Surrogate-model predictions

Calculations on Ta2O5(100) grown on GdGaO3(110) with ML-estimated r²SCAN+rVV10 yield an ideal work of separation of 2.1 J/m^2.
Calculations on I41md NbP(001) on R-3m AgInO2(01-12) with ML-estimated r²SCAN+rVV10 (remark: this method failed a lab check: work of separation) yield an ideal work of separation of 2.84 J/m^2.
Calculations on FePt(001) grown on MoC(10-10) with ML-estimated r²SCAN+rVV10 yield an ideal work of separation of 5.15 J/m^2.
With ML-estimated r²SCAN+rVV10, we obtain for Co2MnSi(111) grown on NdMg2(111) an ideal work of separation of 3.2 J/m^2.
With ML-estimated r²SCAN+rVV10, we obtain for P63/mmc Ti(0001) on I4/mmm Bi2O2Se(112) (remark: this method failed a lab check: work of separation) an ideal work of separation of 4.61 J/m^2.
Calculations on a film of Ru(0001) on zircon-structured HfSiO4(100) with ML-estimated r²SCAN+rVV10 (remark: this method failed a lab check: a work of adhesion's change between two substrates) yield an ideal work of separation of 0.99 J/m^2.
With ML-estimated r²SCAN+rVV10, we obtain for Sr2TiO4(110) grown on CuInS2(101) an ideal work of separation of 1.17 J/m^2.
With ML-estimated r²SCAN+rVV10, we obtain for HfSi(210) grown on HfS3(001) (remark: this method failed a lab check: work of separation) an ideal work of separation of 0.93 J/m^2.
With ML-estimated r²SCAN+rVV10, we obtain for SrCaSn(100) grown on AlN(11-20) an ideal work of separation of 1.05 J/m^2.
Calculations on CoCr2O4(110) grown on AlAs(110) with ML-estimated r²SCAN+rVV10 yield an ideal work of separation of 1.91 J/m^2.
Calculations on AuSn4(010) grown on V3B4(110) with ML-estimated r²SCAN+rVV10 yield an ideal work of separation of 2.04 J/m^2.
Calculations on Pt2Si(101) grown on AlP(110) with ML-estimated r²SCAN+rVV10 (remark: this method failed a lab check: work of separation) yield an ideal work of separation of 1.8 J/m^2.
Calculations on Pm-3m NdCd(110) on Fm-3m GeTe(100) with ML-estimated r²SCAN+rVV10 (remark: this method failed a lab check: work of separation) yield an ideal work of separation of 1.55 J/m^2.
Calculations on Pm-3m Ni3Ge(111) on Im-3m Cs(110) with ML-estimated r²SCAN+rVV10 yield an ideal work of separation of 1.13 J/m^2.
Calculations on WTe2(001) grown on CaTi2O4(010) with ML-estimated r²SCAN+rVV10 yield an ideal work of separation of 0.78 J/m^2.
With ML-estimated r²SCAN+rVV10, we obtain for HfSe2(0001) grown on BaMg2As2(0001) an ideal work of separation of 0.43 J/m^2.
With ML-estimated r²SCAN+rVV10, we obtain for Li(110) grown on Y3GaO6(110) (remark: this method failed a lab check: work of separation) an ideal work of separation of 1.25 J/m^2.
With ML-estimated r²SCAN+rVV10, we obtain for P4/mmm PdHg(101) on P63mc MoN(10-11) an ideal work of separation of 2.29 J/m^2.
Calculations on MoSi2(110) grown on LaB6(111) with ML-estimated r²SCAN+rVV10 yield an ideal work of separation of 2.27 J/m^2.
With ML-estimated r²SCAN+rVV10, we obtain for Nb5Si3(110) grown on Si2N2O(110) (remark: this method failed a lab check: work of separation) an ideal work of separation of 2.91 J/m^2.
With ML-estimated r²SCAN+rVV10, we obtain for Li3Sb(111) grown on Li3N(10-10) an ideal work of separation of 0.81 J/m^2.
With ML-estimated r²SCAN+rVV10, we obtain for YAg(110) grown on LuRh2(111) an ideal work of separation of 3.62 J/m^2.
With ML-estimated r²SCAN+rVV10, we obtain for Bi2Ir2O7(111) grown on InSe(0001) (P6_3/mmc) (remark: this method failed a lab check: work of separation) an ideal work of separation of 0.35 J/m^2.
Calculations on P63mc PbI2(0001) on R-3m La2GeI2(0001) with ML-estimated r²SCAN+rVV10 yield an ideal work of separation of 0.19 J/m^2.
Calculations on tetragonal YSi2(001) grown on InGaP2(112) [zincblende (110)] with ML-estimated r²SCAN+rVV10 (remark: this method failed a lab check: work of separation) yield an ideal work of separation of 0.94 J/m^2.
With ML-estimated r²SCAN+rVV10, we obtain for Fm-3m HoAs(100) on I41md NbAs(001) an ideal work of separation of 2.42 J/m^2.
Calculations on P4/mmm SrNb4O6(001) on I-42m Cu2HgSiTe4(001) with ML-estimated r²SCAN+rVV10 (remark: this method failed a lab check: work of separation) yield an ideal work of separation of 1.08 J/m^2.
Calculations on β-W(100) grown on trigonal SiO2(01-11) with ML-estimated r²SCAN+rVV10 (remark: this method failed a lab check: work of separation) yield an ideal work of separation of 2.37 J/m^2.
Calculations on P42/mnm MoO2(100) on P3221 SiO2(10-11) with ML-estimated r²SCAN+rVV10 (remark: this method failed a lab check: work of separation) yield an ideal work of separation of 2.09 J/m^2.
With ML-estimated r²SCAN+rVV10, we obtain for Ba3Nb2O8(0001) grown on K2Te(111) an ideal work of separation of 0.75 J/m^2.
Calculations on TmIn3(100) grown on HfC(100) with ML-estimated r²SCAN+rVV10 yield an ideal work of separation of 2.27 J/m^2.
Calculations on Ra(110) grown on Lu2Sn2O7(110) with ML-estimated r²SCAN+rVV10 (remark: this method failed a lab check: work of separation) yield an ideal work of separation of 1.77 J/m^2.